Rough figures, taken from calculations and perturbed at random

Q: What does approximate HSE06 give for a complex of one N atom in place of a host O atom and an interstitial Cu atom at nearest-neighbour separation in α-quartz SiO2?
A: The +1/0 ionization level above the VBM is 3.6 eV.